Machine-learning estimates, not calculations

alpha-quartz GeO2 (P3121), Al on Ge's site next to Lu on Ge's site / ML-estimated HSE06 hybrid DFT (remark: shallow levels aren't counted) / charge-state transition level (-1/0) referenced to the VBM: 1.86 eV
4H-SiC (P6$_3$mc), complex of interstitial fluorine and magnesium incorporated on the silicon sublattice (F$_\text{i}$–Mg$_\text{Si}$) / ML-HSE06 hybrid DFT (remark: shallow levels aren't counted) / charge-state transition level (0/+1) referenced to the VBM: 0.52 eV
diamond cubic Si (Fd-3m), interstitial Cu next to interstitial vanadium (V, which isn't a vacancy) / ML-estimated HSE06 hybrid DFT (remark: shallow levels aren't counted) / charge-state transition level (+1/+2) referenced to the VBM: 0.48 eV
GaN, complex of interstitial sodium and hafnium incorporated on the gallium sublattice (Na$_\text{i}$–Hf$_\text{Ga}$) / ML-predicted HSE06 hybrid DFT / binding energy (> 0 is attractive) for Fermi energy at the conduction band edge: -0.38 eV
InGaZnO$_4$ (P2/m), complex of tungsten incorporated on the zinc sublattice and magnesium incorporated on the zinc sublattice (W$_\text{Zn}$–Mg$_\text{Zn}$), chemically ordered alloy / ML-predicted HSE06 hybrid DFT (remark: shallow levels aren't counted) / charge-state transition level (+3/+4) under the CBM: 1.44 eV
polar orthorhombic HfO$_2$ (Pca2$_1$), diffusion of interstitial palladium, charge state +2 / surrogate r2SCAN meta-GGA / migration barrier: 2.23 eV
cuprite Cu$_2$O (Pn$\bar{3}$m), diffusion of interstitial palladium, charge state +2 / ML-r2SCAN meta-GGA / migration barrier: 0.83 eV
La2O3 (P-3m1), Ga migration by the interstitial mechanism, hexagonal, charge -1 / estimated HSE06 hybrid DFT / migration barrier: 0.86 eV
antiferrodistortive SrTiO$_3$, complex of germanium incorporated on the titanium sublattice and barium incorporated on the strontium sublattice (Ge$_\text{Ti}$–Ba$_\text{Sr}$) / ML-HSE06 hybrid DFT / binding energy (> 0 is attractive) for Fermi energy at the conduction band edge: -0.15 eV
alpha-Al$_2$O$_3$ (R$\bar{3}$c), complex of tellurium incorporated on the oxygen sublattice and gallium incorporated on the aluminum sublattice (Te$_\text{O}$–Ga$_\text{Al}$) / surrogate HSE06 hybrid DFT / binding energy (> 0 is attractive) for Ga$_\text{Al}$[0] + Te$_\text{O}$[+1] ⇌ (Ga$_\text{Al}$–Te$_\text{O}$)[+1]: 0.4 eV
zinc-blende ZnTe, defect pair of a substitutional B impurity at the Zn site and an O interstitial / ML-estimated HSE06 hybrid DFT (remark: shallow levels aren't counted) / charge-state transition level (-1/+1) under the CBM: 0.2 eV
zincblende Si$_{0.5}$Ge$_{0.5}$, complex of interstitial chromium and interstitial carbon (Cr$_\text{i}$–C$_\text{i}$), chemically ordered alloy / ML-estimated HSE06 hybrid DFT / binding energy (> 0 is attractive) for C$_\text{i}$[0] + Cr$_\text{i}$[0] ⇌ (C$_\text{i}$–Cr$_\text{i}$)[0]: 1.9 eV